Crystal, Space group, System, Functional, Formation energy [eV]
monoclinic MnSbS₃, C2/m, "neutral V(S), S-rich", ML-r2SCAN+rVV10, 1.30
tetragonal CrCoGe₄, I4/m, "neutral V(Cr), Cr-rich", ML-r2SCAN, 0.59
ZnGe2Ga4SrN8, P-4, "neutral N vacancy, N-rich", ML-r2SCAN, 2.53
CuMg4O5, P-1, "neutral Cu vacancy, Cu-rich", ML-r2SCAN, 2.17
SrAl, Pm-3m, "neutral Al vacancy, Al-rich", ML-r2SCAN, 0.54
Zr2Ge3Si, Pmma, "neutral Zr vacancy, Zr-rich", ML-r2SCAN, 3.25
tetragonal Sr₂CoNbO₆, I4/m, "neutral V(O), O-rich", ML-r2SCAN, 3.96
tetragonal Sr₂CuN₂, I4/mmm, "neutral V(N), N-rich", ML-r2SCAN, 0.38
tetragonal Sc₃Rh₄Cu, P4/mmm, "neutral V(Rh), Rh-rich", ML-r2SCAN, 1.63
monoclinic Nd₄Al₂O₉, P2₁/c, "neutral V(O), O-rich", ML-r2SCAN, 6.42
orthorhombic Ce₂PuS₆, Immm, "neutral V(S), S-rich", ML-r2SCAN+rVV10, 0.99
W2Rh, I4/mcm, "neutral W vacancy, W-rich", ML-r2SCAN, 2.76
orthorhombic AgW₄N₆, Pmm2, "neutral V(N), N-rich", ML-r2SCAN, 1.53
tetragonal Mn₃Co₄Ge, I4/mmm, "neutral V(Ge), Ge-rich", ML-r2SCAN, 3.40
Dy2MnSb, Cmcm, "neutral Sb vacancy, Sb-rich", ML-r2SCAN+rVV10, 4.30
YbHgPb, P63mc, "neutral Pb vacancy, Pb-rich", ML-r2SCAN, 0.81
Al2TeO6, P42/mnm, "neutral O vacancy, O-rich", ML-r2SCAN+U, 3.40
SrAl2O4, I41/a, "neutral Sr vacancy, Sr-rich", ML-r2SCAN+U, 10.94
orthorhombic BaSrAuSi₃, Cmme, "neutral V(Si), Si-rich", ML-r2SCAN, 1.87
monoclinic Li₂Fe₃(P₂O₇)₂, P2₁/c, "neutral V(O), O-rich", ML-PBEsol, 4.16
double perovskite Ca₂ScSbO₆, -, "neutral V(O), O-rich", ML-r2SCAN, 4.74
monoclinic MgP₂, P2₁/c, "neutral V(P), P-rich", ML-r2SCAN, 2.18
Sr3MnSb2O9, P-3m1, "neutral Sb vacancy, Sb-rich", ML-r2SCAN+U, 5.19
cubic Mn(ClO₃)₂, Pa-3, "neutral V(O), O-rich", ML-r2SCAN+U, 1.05